1. CuAuO2(11-1) surface [P21/c], from the bulk band edges: ML-r2SCAN+U ionization energy 5.89 eV
2. Ge0.43Se0.31Te0.16Ga0.1 glass: ML-HSE06 (remark: a learned potential made the glass) predicted gap without tail states 1.60 eV